# Learned estimates of DFT results for possibly hypothetical materials

orthorhombic MgNb8Pd2S18 [Pmm2] by ML-r2SCAN meta-GGA → stiffness matrix element C13 28 GPa
trigonal Bi3CoTl2O9 [P-3m1] by ML-r²SCAN+U shifted to the HSE06 gap → predicted absorption edge offset above Eg 0.221 eV